Surrogate-model predictions

| compound | functional | work per unit area to separate the interface into two free surfaces [J m⁻²] |
|---|---|---|
| R-3m Sb2Te2Se(0001) on P-3m1 MgCl2(0001) | ML-r2SCAN+rVV10 | 0.2 |